- cubic Ag1 Cr4 In1 Se8 [F-43m], vacant Ag site: ML-r2SCAN+rVV10 with HSE06 band edges (remark: further charges may be stable) (1-/0) level relative to the valence band maximum 0.09 eV